Estimates from a network trained on simulations for materials that may not exist (not simulated directly)

* F1 Mg1 Nb1 O4 Sr1 (P-1, #2): ML-r2SCAN effective mass of a hole (m*_h) 7.2 m_e
* Al1 Hg2 Li1 S4 (Pmn2_1, #31): ML-r2SCAN, averaged at 300 K, over all directions mean hole effective mass m_h* 1.21 m_e